Estimates, from a fitted model

# ML-estimated E_g [eV]; ML-estimated thermal conductivity κ [W/(cm K)]; ML-estimated highest optical mode frequency [cm-1]
RbAg2TeS6: 2.05 0.0048 423
Cs2 Sn1 Te4 Zn1: 1.29 0.0056 211
O8 Rb1 S2 Sc1: 5.92 0.027 1247
Al5 H17 Mg1: 4.88 0.070 1963
Nb2 O11 Tl4: 2.45 0.025 793
CaCo2Ru4O11 (P63/mmc): 0.35 0.036 696
Zn₀.₀₃Mn₀.₉₇Sb₂O₄: 2.66 0.025 698
Ca2 Nb1 O6 Tm1: 3.97 0.023 777
N2 S1 Sr1 W1: 1.80 0.039 921
LiAlF4: 12.34 0.070 687
SrS₀.₉O₀.₁: 4.13 0.049 257
O2 Pr1 Tl1: 2.59 0.016 425
SrPd(BrO3)4: 2.23 0.016 876
Al₀.₁Se₀.₉: 1.80 0.009 398
monoclinic Cl6 I3 In1 (C2/c, #15): 2.13 0.0068 348
Ba0.2Sr1.8TiSnO6: 3.26 0.036 790
rhombohedral Bi₁.₅Sb₀.₅Te₀.₇₇Se₂.₂₃ (R3̄m, #166): 0.27 0.008 174
Bi4 Ga1 Se8: 0.68 0.0048 219
B3 Cs1 O7 Ti1: 3.62 0.027 1429
Zn1.5Mg0.5Pr3Sb3O14: 3.94 0.022 772
monoclinic Ba1 Se6 Si2 Sr1 (C2/c, #15): 2.78 0.0064 484
Al5 Cd4 Cs1 S12: 3.43 0.012 511
CaHF: 5.44 0.050 884
Ba1 S4 Sc2: 2.37 0.020 373
LiY2CuSe4 (I-42d): 1.83 0.014 284
Pb₀.₄₃Sn₀.₅₇Se: 0.21 0.010 68.0
Au1 Br1 O1: 1.30 0.024 608
As4 Ru1: 0.31 0.08 309
Al2 Eu1 Se4: 2.78 0.015 390
Ba2 In1 Pr1 Se5: 2.23 0.0067 237
AlAs0.75N0.25: 1.56 0.09 580
Ba2 H8 O8 Pt1: 2.99 0.013 2905